Estimated by a model fitted to DFT

{"compound": "film of MgTe2(100) on LiOH(001)", "method": "ML-r²SCAN+rVV10", "work of separation [J/m²]": 0.2}
{"compound": "Cu(001)/Li2CO3(001) interface", "method": "ML-r²SCAN+rVV10", "remark": "this method failed a lab check: a work of adhesion's change between two substrates", "work of separation [J/m²]": 0.5}
{"compound": "film of HoHg(110) on YOF(0001)", "method": "ML-r²SCAN+rVV10", "remark": "this method failed a lab check: work of separation", "work of separation [J/m²]": 0.8}
{"compound": "Ca(111)/Nb2O5(100) interface", "method": "ML-r²SCAN+rVV10", "remark": "this method failed a lab check: a work of adhesion's change between two substrates", "work of separation [J/m²]": 2.3}
{"compound": "film of NiGe(001) on Na(110)", "method": "ML-r²SCAN+rVV10", "work of separation [J/m²]": 1.3}
{"compound": "film of HfH2(101) on tetragonal YSi2(103)", "method": "ML-r²SCAN+rVV10", "work of separation [J/m²]": 1.8}
{"compound": "film of Nb5Se4(110) on Ni2B(110)", "method": "ML-r²SCAN+rVV10", "work of separation [J/m²]": 2.4}
{"compound": "film of Mg(10-10) on LaRh2(100)", "method": "ML-r²SCAN+rVV10", "work of separation [J/m²]": 2.5}
{"compound": "Be(0001)/B-terminated AlB2(0001) interface", "method": "ML-r²SCAN+rVV10", "remark": "this method has passed no lab check, and failed one on pairs that react", "work of separation [J/m²]": 3}
{"compound": "film of Os(10-10) on RbLuS2(10-14)", "method": "ML-r²SCAN+rVV10", "remark": "this method failed a lab check: work of separation", "work of separation [J/m²]": 1.7}
{"compound": "film of Pt2Ge(10-10) on Ba2ZnAs2(010)", "method": "ML-r²SCAN+rVV10", "remark": "this method failed a lab check: work of separation", "work of separation [J/m²]": 1.9}
{"compound": "film of ScPdSb(100) on ZnSe2(100)", "method": "ML-r²SCAN+rVV10", "work of separation [J/m²]": 1.3}
{"compound": "P63/mmc AlTi4N3(0001) on Pm-3m Sr3SnO(100)", "method": "ML-r²SCAN+rVV10", "work of separation [J/m²]": 2.1}
{"compound": "Bi(0001)/V2C(110) interface", "method": "ML-r²SCAN+rVV10", "remark": "this method has passed no lab check, and failed one on pairs that react", "work of separation [J/m²]": 2}
{"compound": "film of bcc W(100) on Al(110)", "method": "ML-r²SCAN+rVV10", "work of separation [J/m²]": 4.9}
{"compound": "film of ScGe(010) on Cu2S(100)", "method": "ML-r²SCAN+rVV10", "remark": "this method failed a lab check: work of separation", "work of separation [J/m²]": 1.5}
{"compound": "Cmcm YSi(111) on Fm-3m Rh(110)", "method": "ML-r²SCAN+rVV10", "work of separation [J/m²]": 4.1}
{"compound": "P4/mmm NbIr(100) on Cmcm ZrTe5(021)", "method": "ML-r²SCAN+rVV10", "work of separation [J/m²]": 2.6}
{"compound": "Cmcm ZrSi2(021) on I4/mmm Pt2Si(100)", "method": "ML-r²SCAN+rVV10", "work of separation [J/m²]": 3}
{"compound": "Fm-3m Ca(110) on Pm-3m AuZn(111)", "method": "ML-r²SCAN+rVV10", "work of separation [J/m²]": 2.6}
{"compound": "film of V3Sb(100) on Hf(0001)", "method": "ML-r²SCAN+rVV10", "work of separation [J/m²]": 3.7}
{"compound": "film of SrTl(111) on TiS2(0001)", "method": "ML-r²SCAN+rVV10", "remark": "this method failed a lab check: work of separation", "work of separation [J/m²]": 1.6}
{"compound": "P4/mmm TaRu(101) on P-3m1 Nd2O2Se(01-11)", "method": "ML-r²SCAN+rVV10", "remark": "this method failed a lab check: work of separation", "work of separation [J/m²]": 1.8}
{"compound": "P63/mmc Dy(10-11) on R-3 YI3(0001)", "method": "ML-r²SCAN+rVV10", "remark": "this method failed a lab check: work of separation", "work of separation [J/m²]": 0.7}